Approximate values: calculated results with some random noise added.

Approximate r²SCAN+rVV10 with HSE06 band edges hole barrier from the lower sheet into the upper for 1L-CdCl2/1L-WSSe (remark: this method failed a lab check: barrier for holes): about 3.8 eV.
Next is WS2 on BiTeCl (remark: this method failed a lab check: barrier for holes), where approximate r²SCAN+rVV10 with HSE06 band edges puts the hole barrier from the lower sheet into the upper at about -1.44 eV.
Note that the approximate r²SCAN+rVV10 with HSE06 band edges hole barrier from the lower sheet into the upper for ZrNCl on SbI3 (remark: this method failed a lab check: barrier for holes) is 0.75 eV.
Based on approximate r²SCAN+rVV10 with HSE06 band edges, the hole barrier from the lower sheet into the upper for 1L-SnS2/1L-Bi2Te2Se (remark: this method failed a lab check: barrier for holes) is estimated at about 1.8 eV.
Question: For 1L-HfSSe/1L-Mo0.75W0.25Te2 (remark: this method failed a lab check: barrier for holes), what is the hole barrier from the lower sheet into the upper in approximate r²SCAN+rVV10 with HSE06 band edges? Answer: about 0.88 eV.
System: 1L-PbBi2Te4/1L-BiTeBr (remark: this method failed a lab check: barrier for holes); functional: approximate r²SCAN+rVV10 with HSE06 band edges; hole barrier from the lower sheet into the upper: about -1.3 eV.
For the hole barrier from the lower sheet into the upper of 1L-Mo0.25W0.75S2/1L-PtS2 (remark: this method failed a lab check: barrier for holes), approximate r²SCAN+rVV10 with HSE06 band edges yields about -1.16 eV.
For 1L-BiClTe/1L-HfS3 (remark: this method failed a lab check: barrier for holes), approximate r²SCAN+rVV10 with HSE06 band edges gives the hole barrier from the lower sheet into the upper as about -0.76 eV.
Applied to 1L-PtSSe/1L-MoS2 (remark: this method failed a lab check: barrier for holes), approximate r²SCAN+rVV10 with HSE06 band edges gives the hole barrier from the lower sheet into the upper as about -0.23 eV.
If approximate r²SCAN+rVV10 with HSE06 band edges is used for 1L-MgPSe3/1L-BiTeBr (remark: this method failed a lab check: barrier for holes), the resulting hole barrier from the lower sheet into the upper is about -0.36 eV.
The hole barrier from the lower sheet into the upper for 1L-In2Se3-oct/1L-HfS3 (remark: this method failed a lab check: barrier for holes), according to approximate r²SCAN+rVV10 with HSE06 band edges, is about 0.4 eV.
Note on 1L-Cu2WS4/1L-InSe (remark: this method failed a lab check: barrier for holes): hole barrier from the lower sheet into the upper with approximate r²SCAN+rVV10 with HSE06 band edges is -0.3 eV.
If you need the hole barrier from the lower sheet into the upper for 1L-MoSeS/1L-MoSSe (remark: this method failed a lab check: barrier for holes), approximate r²SCAN+rVV10 with HSE06 band edges gives 0.8 eV.
The short answer is that the approximate r²SCAN+rVV10 with HSE06 band edges hole barrier from the lower sheet into the upper for 1L-MgI2/1L-ZrSe2 (remark: this method failed a lab check: barrier for holes) is 0.94 eV.
